Estimated by a model fitted to DFT

β-Mg<sub>2</sub>Si(110)/SiC(100) (F-43m); surrogate r2SCAN+rVV10; work of separation (WoS): 3.28 J/m²
RuAl(110)/CrB-type NbB(010); surrogate r2SCAN+rVV10 (remark: this method has passed no lab check, and failed one on pairs that react); interfacial cleavage energy: 4.52 J/m²
α-CdP<sub>2</sub>(100)/α-SeO<sub>2</sub>(100); surrogate r2SCAN+rVV10; work of separation (WoS): 0.45 J/m²
orthorhombic RuSb<sub>2</sub>(101)/orthorhombic BaCl<sub>2</sub>(100); surrogate r2SCAN+rVV10; work of separation (WoS): 0.5 J/m²